Estimates for ideal, clean interfaces

## Y (0001)/Ta-terminated 211 MAX-structured Ta2AlC (0001)
ML-r2SCAN+rVV10 results
remark: this method has passed no lab check, and failed one on pairs that react
work of separation (WoS): 3.42 J/m²

## Pa-3 PdAs2(111) on Fm-3m Na2Se(111)
ML-r2SCAN+rVV10 results
remark: this method failed a lab check: work of separation
work of interfacial separation: 0.57 J/m²

## MnPt (001) on a BiSe2 (100) substrate
ML-r2SCAN+rVV10 results
remark: this method failed a lab check: work of separation
work of interfacial separation: 2.28 J/m²

## Sr2B2O5 (101) on a MgPdF6 (01-12) substrate
ML-r2SCAN+rVV10 results
work of interfacial separation: 0.93 J/m²

## Na (110)/V-terminated 211 MAX-structured V2AlC (0001)
ML-r2SCAN+rVV10 results
remark: this method has passed no lab check, and failed one on pairs that react
work of separation (WoS): 1.49 J/m²

## V3B4 (001) on a V3B2 (100) substrate
ML-r2SCAN+rVV10 results
work of interfacial separation: 6.25 J/m²

## MgGeAs2 (001) on a K3OI (100) substrate
ML-r2SCAN+rVV10 results
work of interfacial separation: 1.08 J/m²

## I41/amd GdVO4(100) on Fm-3m HfO2(111)
ML-r2SCAN+rVV10 results
work of interfacial separation: 1.25 J/m²

## Ni (111) on a ZnSnSb2 (110) substrate
ML-r2SCAN+rVV10 results
remark: this method failed a lab check: work of separation
work of interfacial separation: 2.11 J/m²

## Zr5Si3 (10-11) on a Pt3Si (10-1) substrate
ML-r2SCAN+rVV10 results
work of interfacial separation: 4.32 J/m²

## I4/mcm TlSe(100) on P63/mmc Mg3BN3(10-10)
ML-r2SCAN+rVV10 results
work of interfacial separation: 0.82 J/m²

## Pd (110) on an AgScO2 (0001) substrate
ML-r2SCAN+rVV10 results
remark: this method failed a lab check: work of separation
work of interfacial separation: 2.35 J/m²